According to ML-r²SCAN+rVV10 and r²SCAN, GeSi2Se6 (R3) has a hole polaron mass of 1.19 m_e.